Approximate values from a learned model for possibly hypothetical materials (not calculations)

formula, symmetry, system, method, remark, result
orthorhombic K4YC10, Fmmm, -, ML-DFT-r2SCAN, -, plasma frequency 3.6 eV
trigonal CaMg5As4, P-3m1, "Ca interstitial, Δμ at the growth limit of lowest defect ΔHf", ML-r2SCAN+rVV10 with HSE06 band edges, further charges may be stable, ΔHf (EF = E_VBM + Eg/2) 1.9 eV